# Approximate values from a learned model for materials that may not exist (not calculations)

Q: What does ML-r²SCAN+rVV10 with HSE06 band edges give for a Li-on-Ca substitution (Li_{Ca}) in trigonal CaMg2Bi2 [P-3m1] (remark: further charges may be stable)?
A: The ε(0/-) − E_v is 0.0 eV.

Q: What does ML-r2SCAN meta-GGA give for a neutral H vacancy (V_{H}) in orthorhombic Sc3HN4 [Immm] (H-rich conditions)?
A: The defect formation enthalpy ΔH_f is 1.1 eV.

Task: estimate the ML-r²SCAN+rVV10 with HSE06 band edges result for P43212 Cu2S(102) on F-43m GaSb(110).
Answer: barrier height for holes going from Cu2S to GaSb -0.8 eV

Q: What does ML-r²SCAN+rVV10 give for cubic TlAs3 [Pm-3m]?
A: The heat of formation is 0.2 eV/atom.

Task: estimate the ML-r²SCAN+rVV10 result for amorphous yttrium-cobalt-carbon-nitrogen (35 at.% Y, 12 at.% Co, 39 at.% C and 14 at.% N, 2.088 g/cc) (remark: a learned potential made the glass).
Answer: energy of formation ΔE_f -0.5 eV/atom

Q: What does ML-r2SCAN meta-GGA give for amorphous Ge27.5Al10.7O43.3N18.5 (remark: a learned potential made the glass)?
A: The per-atom formation energy is -1.9 eV/atom.

Task: estimate the ML-r²SCAN+rVV10 result for K3LiPu2Br10 [Pc].
Answer: heat of formation -2.0 eV/atom

Q: What does ML-r2SCAN meta-GGA give for trigonal ZnSi2N2 [P-3m1]?
A: The resistivity ρ at 300 K is 21 micro-ohm cm.